Estimates, from a fitted model

Table 1. Selected properties of Ca0.97Fe0.03O [Fm-3m]. ML-estimated lattice constant a: 6.150 ångströms